## ZrTaGa4 (I-4m2), (107) surface
ML-r2SCAN results
work function: 4.27 eV

## Pt8Ga(2-1-13) surface (R-3, no. 148)
ML-r2SCAN results
work function: 5.53 eV